A fitted model's guesses for materials that may not exist (not calculations)

| compound | symmetry | theory | remark | result |
|---|---|---|---|---|
| monoclinic ScAm3O6 | C2/c | ML-r2SCAN | - | static permittivity 21.2 |
| tetragonal BaSrCd2As4Au2(1 0 3) slab | I4/mmm | ML-r2SCAN | - | adsorption energy of CO by r2SCAN -0.50 eV |
| β-Al1.5Ga0.5O3/β-Al0.25In0.5Ga1.25O3 on β-Ga2O3(−201) | - | an ML model of a dielectric-dependent hybrid + SOC | this method failed a lab check | electron barrier from the first layer into the second -1.27 eV |
| BaAl2O4 | P21/c | ML-r2SCAN | - | mean electron mass 0.43 m_e |
| amorphous Cd57P43 oxide | - | ML-r²SCAN with HSE06's shift | a learned potential made the glass; this method failed a lab check | predicted Tauc gap 3.79 eV |
| CaSnO3/NaSbO3 on AgSbO3(001) | - | an ML model of a dielectric-dependent hybrid + SOC | this method failed a lab check | electron barrier from the first layer into the second -1.87 eV |
| Sr0.5Pb0.5TiO3/La0.5Bi0.5LuO3 on K0.5Na0.5NbO3(001) | - | an ML model of a dielectric-dependent hybrid + SOC | this method failed a lab check | hole barrier from the first layer into the second -0.09 eV |
| MoSi2(001) [I4/mmm]/BaTe2(112) [I4/mcm] | - | ML-r²SCAN+rVV10 with HSE06 band edges | this method failed a lab check | electron barrier 0.78 eV |
| Ca4Bi2O(001) [I4/mmm]/Ge(100) [Fd-3m] interface, lattice match 2 | - | ML-r²SCAN+rVV10 | this method failed a lab check | work of separation 0.91 J/m² |
| a-Te0.61Ga0.22Zn0.17O1.72 | - | ML-r²SCAN+rVV10 | a learned potential made the glass | density 5.39 g/cm³ |
| monoclinic Na2Nd2NbSe4O3 | P21/c | ML-r²SCAN+rVV10 | 4f levels left out | predicted band gap 0.31 eV |
| SiGe(001)/RhO2 interface | - | ML-r²SCAN with HSE06 band edges | this method failed a lab check | electron barrier 0.77 eV |